Surrogate-model predictions

Calculations on the As_Hf-Zr_Hf pair in HfO2 (Pca21) with estimated HSE06 yield a complex binding energy, As_Hf(+1) + Zr_Hf(0) → As_Hf–Zr_Hf(+1) of 0.05 eV. Calculations on a complex of substitutional C on the O sublattice and Hf in place of one Y atom in bixbyite Y2O3 with estimated HSE06 (remark: shallow levels aren't counted) yield a transition level above valence band (0/-1) of 3.41 eV. Calculations on the 0 state of Au_int in SiO2 (P3221) (α-quartz) with estimated r2SCAN yield a migration barrier of 0.28 eV. Calculations on a complex of substitutional Al on the Ge site and Zn substituting for Ge at nearest-neighbour separation in germanium with surrogate HSE06 yield a binding energy (positive if they attract) (Al_Ge(-1) + Zn_Ge(-2) + h⁺ → Al_Ge–Zn_Ge(-2)) of -0.41 eV.